Estimated by a model fitted to DFT

CuPd(110) on WSi2(110) (molybdenum disilicide structure); ML-estimated r2SCAN+rVV10 (remark: this method has passed no lab check, and failed one on pairs that react); interface separation energy: 3.88 J m-2
cubic FeRh (110)/cubic antiperovskite K3AuO (110) interface; ML-estimated r2SCAN+rVV10 (remark: this method failed a lab check: work of separation); work of separation per unit area: 1.67 J m-2
Rh (001) on a rock salt-structured LiF (001) substrate; ML-estimated r2SCAN+rVV10 (remark: this method failed a lab check: a work of adhesion's change between two substrates); interface separation energy: 0.48 J m-2
cubic BaNbO3 (100)/cubic ZnS (110) interface; ML-estimated r2SCAN+rVV10 (remark: this method failed a lab check: work of separation); work of separation per unit area: 0.84 J m-2
D03 Fe3Al (111)/cubic AgBr (100) interface; ML-estimated r2SCAN+rVV10 (remark: this method failed a lab check: work of separation); work of separation per unit area: 1.74 J m-2
orthorhombic TiGe2 (010)/hexagonal Nd (0001) interface; ML-estimated r2SCAN+rVV10; work of separation per unit area: 2.41 J m-2
cubic Fe (100)/monoclinic TaSe3 (001) interface; ML-estimated r2SCAN+rVV10; work of separation per unit area: 1.94 J m-2
Pm-3m VTc(111) on P63/mmc MoTe2(0001); ML-estimated r2SCAN+rVV10 (remark: this method failed a lab check: work of separation); work of separation per unit area: 1.63 J m-2